Estimated by a model fitted to DFT

Calculations on the sulfur–potassium complex (S_O–K_In) in monoclinic InGaZnO₄ [P2/m] (long-range-ordered alloy) with ML-predicted DFT-HSE06 yield a binding energy of the complex (isolated defects minus complex) for Fermi energy at the conduction band edge of 0.2 eV.

Calculations on tungsten hopping between interstitial positions in zinc blende CdTe [F-43m] (charge state +1) with ML-estimated DFT-r2SCAN yield a migration barrier of 0.85 eV.

Calculations on the tungsten–carbon complex (W_Hf–C_O) in ferroelectric orthorhombic HfO₂ with surrogate DFT-HSE06 (remark: shallow levels aren't counted) yield a transition level ε(+6/+4) measured from the VBM of 2.37 eV.

Calculations on vanadium hopping between interstitial positions in diamond-cubic Si [Fd-3m] (charge state +1) with surrogate DFT-r2SCAN yield a migration barrier of 1.42 eV.

With ML-predicted DFT-HSE06, we obtain for the vacancy–oxygen complex (v_F–O_F) in cubic CaF₂ [Fm-3m] (remark: shallow levels aren't counted) a transition level ε(-1/-2) measured from the VBM of 9.22 eV.

With ML-predicted DFT-HSE06, we obtain for an interstitial vanadium atom complexed with iron at the silicon position in sinoite (Si₂N₂O) (remark: shallow levels aren't counted) a transition level ε(0/-1) measured from the VBM of 4.02 eV.

Calculations on Ta migration by the interstitial mechanism in ZnSe [F-43m] (zinc-blende, charge +5) with estimated DFT-r2SCAN yield a migration barrier of 1.93 eV.

Calculations on the tungsten–silicon complex (W_B–Si_B) in c-BN with surrogate DFT-HSE06 yield a binding energy of the complex (isolated defects minus complex) for Fermi energy at mid-gap of -0.53 eV.